These calculated values have been blurred a little, so none is exact.

For a film of copper(111) on dinickel boride (101), the approximate r2SCAN+rVV10 work of separation W_sep is about 3.41 J/m^2.
Method: approximate r2SCAN+rVV10; property: work of separation W_sep; structure: a film of Pt2Ge3(100) (Pnma) on CdZnTe2(100) (P-4m2) [zincblende (110)] (remark: this method failed a lab check: work of separation); value: 1.1 J/m^2.
Approximate r2SCAN+rVV10 work of separation W_sep for a film of Ti2GaN(0001) (P63/mmc) on IrGe4(0001) (P3121): about 4.0 J/m^2.
Our approximate r2SCAN+rVV10 estimate of the work of separation W_sep for a film of lanthanum oxide (110) (Ia-3) on CaMg2As2(0001) (P-3m1) is about 0.6 J/m^2.
The short answer is that the approximate r2SCAN+rVV10 work of separation W_sep for Pm-3m LuPd(110) on P4/nmm PaAs2(001) is 1.96 J/m^2.
Property: work of separation W_sep; system: a film of dihafnium silicide (101) (I4/mcm) on zinc diphosphide (001) (P43212) (remark: this method failed a lab check: work of separation); approximate r2SCAN+rVV10 value: about 2.2 J/m^2.
In the approximate r2SCAN+rVV10 description of a film of Ru2Si(100) (Pnma) on magnesium dititanate (001) (Cmcm) (remark: this method failed a lab check: work of separation), the work of separation W_sep is about 1.82 J/m^2.
